These calculated values have been blurred a little, so none is exact

Substitutional Lu on the Hf sublattice paired with a Zr atom occupying a Hf site in monoclinic HfO2 in P21/c was studied in approximate HSE06, where its binding energy (positive if they attract) (Lu_Hf(-1) + Zr_Hf(0) → Lu_Hf–Zr_Hf(-1)) equals -0.24 eV.
Within approximate HSE06, an empty N lattice site paired with the Si_Ga substitutional defect at nearest-neighbour distance in wurtzite GaN is found to have a charge-conserving binding energy for Si_Ga(+1) + v_N(-1) → Si_Ga–v_N(0) of -0.19 eV.
Within approximate HSE06, the first-neighbour pair formed by Zn occupying one Si site and one C atom in an interstitial position in silicon (remark: Zn_Si–C_i(0) can rearrange into a lower defect; Zn_Si–C_i(0) has rearranged away from the named sites; the host may rearrange around Zn_Si–C_i(0); Zn_Si–C_i can rearrange into a lower defect) is found to have a binding energy of the neutral pair of 2.05 eV.
Sc at a site normally held by Hf and Ta at a site normally held by Hf on neighbouring sites in HfZrO4 in Pc (an ordered alloy) was studied in approximate HSE06 (remark: some electrons of Sc_Hf–Ta_Hf(-4) may be the host's own; some electrons of Ta_Hf(-3) may be the host's own), where its binding energy (attraction positive) for Sc_Hf(-1) + Ta_Hf(-3) → Sc_Hf–Ta_Hf(-4) equals 0.08 eV.
C on B's site next to interstitial H in BN in F-43m was studied in approximate HSE06, where its binding energy of the pair in charge state +2 equals -0.06 eV.
The C_O-Si_Al pair in α-Al2O3 was studied in approximate HSE06 (remark: the host may rearrange around C_O–Si_Al(+7); C_O–Si_Al(+7) may not be converged; C_O(+6) may not be converged), where its binding energy (positive if they attract) (C_O(+6) + Si_Al(+1) → C_O–Si_Al(+7)) equals -2 eV.
Within approximate HSE06, interstitial F next to interstitial F in 4H-SiC in P63mc is found to have a fixed-charge binding energy (q = -2) of -0.32 eV.